Estimates from a network trained on simulations for possibly hypothetical materials (not simulated directly):

When monolayer phosphorene on As(0001) is calculated with ML-r²SCAN+rVV10, the unrelaxed W_sep is 0.3 J m-2.

We ran ML-r²SCAN+rVV10 on 1L-WS2 on an Ir(110) electrode and found that its unrelaxed W_sep is 1.8 J m-2.

We ran ML-r²SCAN+rVV10 on monolayer SnSe on RhTe2 and found that its unrelaxed W_sep is 0.4 J m-2.

When 1L-PtSe2 on a Tl(0001) electrode is calculated with ML-r²SCAN+rVV10, the unrelaxed W_sep is 0.6 J m-2.

We ran ML-r²SCAN+rVV10 on monolayer HfS2 on PdBi2 and found that its unrelaxed W_sep is 0.4 J m-2.

When 1L-h-BN on a Fe(110) electrode is calculated with ML-r²SCAN+rVV10, the unrelaxed W_sep is 1.2 J m-2.

When 1L-ZrSe2 on a TaN(100) electrode is calculated with ML-r²SCAN+rVV10, the unrelaxed W_sep is 1.7 J m-2.

We ran ML-r²SCAN+rVV10 on monolayer MoSSe (S side down) on Hf(0001) and found that its unrelaxed W_sep is 3.3 J m-2.

We ran ML-r²SCAN+rVV10 on 1L-BiOCl on a Cd(0001) electrode and found that its unrelaxed W_sep is 0.3 J m-2.

When 1L-MoSe2 on a Mo(111) electrode is calculated with ML-r²SCAN+rVV10, the unrelaxed W_sep is 1.7 J m-2.

When 1L-SnO on an Au(111) electrode is calculated with ML-r²SCAN+rVV10, the unrelaxed W_sep is 1.1 J m-2.

We ran ML-r²SCAN+rVV10 on 1L-HfS2 on a Co(0001) electrode and found that its unrelaxed W_sep is 1.2 J m-2.

We ran ML-r²SCAN+rVV10 on 1L-PtSe2 on a HfSiS electrode and found that its unrelaxed W_sep is 0.3 J m-2.

We ran ML-r²SCAN+rVV10 on monolayer ZrS3 on Sb(0001) and found that its unrelaxed W_sep is 0.3 J m-2.

We ran ML-r²SCAN+rVV10 on monolayer SnS on Fe(110) and found that its unrelaxed W_sep is 3.1 J m-2.

When monolayer SnSe on TiN(110) is calculated with ML-r²SCAN+rVV10, the unrelaxed W_sep is 3.1 J m-2.

When monolayer SnO on Re(0001) is calculated with ML-r²SCAN+rVV10, the unrelaxed W_sep is 1.6 J m-2.

When 1L-Sb2Te3 on a Td-WTe2 electrode is calculated with ML-r²SCAN+rVV10, the unrelaxed W_sep is 0.3 J m-2.

When 1L-WSe2 on a Mo(111) electrode is calculated with ML-r²SCAN+rVV10, the unrelaxed W_sep is 1.3 J m-2.

When 1L-InSe on a ZrC(100) electrode is calculated with ML-r²SCAN+rVV10, the unrelaxed W_sep is 0.5 J m-2.

We ran ML-r²SCAN+rVV10 on monolayer WSi2N4 on Sn(101) and found that its unrelaxed W_sep is 0.3 J m-2.

When monolayer PdSe2 on RuAl(110) is calculated with ML-r²SCAN+rVV10, the unrelaxed W_sep is 3.6 J m-2.

When 1L-ZrS3 on a Ru(10-11) electrode is calculated with ML-r²SCAN+rVV10, the unrelaxed W_sep is 4.2 J m-2.

When 1L-MoTe2 on a Re(0001) electrode is calculated with ML-r²SCAN+rVV10, the unrelaxed W_sep is 1.4 J m-2.

When monolayer PtTe2 on Pb(110) is calculated with ML-r²SCAN+rVV10, the unrelaxed W_sep is 0.6 J m-2.

When 1L-ZrS3 on a Cu(111) electrode is calculated with ML-r²SCAN+rVV10, the unrelaxed W_sep is 1.5 J m-2.

When 1L-ZrNCl on a Co(10-10) electrode is calculated with ML-r²SCAN+rVV10, the unrelaxed W_sep is 0.4 J m-2.

We ran ML-r²SCAN+rVV10 on 1L-BiOCl on a RuO2(110) electrode and found that its unrelaxed W_sep is 0.4 J m-2.

When 1L-phosphorene on a Ti3C2Cl2 electrode is calculated with ML-r²SCAN+rVV10, the unrelaxed W_sep is 0.3 J m-2.

When 1L-Sb2Te3 on a NbSe2 electrode is calculated with ML-r²SCAN+rVV10, the unrelaxed W_sep is 0.3 J m-2.

We ran ML-r²SCAN+rVV10 on 1L-PdSe2 on a TiN(110) electrode and found that its unrelaxed W_sep is 2.7 J m-2.

When monolayer GaSe on Mo(100) is calculated with ML-r²SCAN+rVV10, the unrelaxed W_sep is 4.1 J m-2.